All results below come from a machine-learned surrogate that estimates what the named method would give; none is a calculation or measurement. Some random noise has been added.

Entry for monolayer MoTe2 with the Be_Te substitutional defect sitting right next to H substituting for Mo: ML-HSE06 neutral binding energy (referenced to the two isolated neutral defects, positive if pairing is favoured) = 2.1 eV.
The ML-HSE06 prediction for the pair binding energy (neutral charge states, negative if unbound) of a single Mn interstitial next to interstitial Al in La2O3 (P-3m1) is 0.7 eV.
The predicted neutral-pair binding energy (positive when the pair is more stable than its separate neutral parts) for Fe at a site normally held by Mo and the V_Mo defect side by side in monolayer MoS2, using ML-HSE06, is about 0.9 eV.
For the pair binding energy for a defect pair in bulk 2H-MoS2 with one As atom in place of a host S atom next to a single La atom replacing Mo (remark: all defects neutral), the ML-HSE06 value is -0.1 eV.
Modelling an extra Ni atom on the monolayer in the first coordination shell of a single Pd atom replacing Mo in monolayer MoS2 (remark: all defects neutral) with ML-HSE06, one finds that the defect-defect binding energy is about 2.4 eV.
Question: For InGaAs2 containing interstitial Ni and the B interstitial as nearest neighbours, what is the neutral-state binding energy in ML-HSE06? Answer: 1.53 eV.
With the ML-HSE06 functional, the defect binding energy (pair and separate parts all uncharged, positive means bound) for an adsorbed Al atom adjacent to an added B atom on top of the layer in monolayer MoS2 works out to about 1.4 eV.
